K₃CoCl₅ [I4/mcm, tetragonal] / ML-HSE06 / estimated electronic band gap: 4.66 eV
Se₄Au₃Te [P2/m, monoclinic] / ML-HSE06 / estimated electronic band gap: 0.00 eV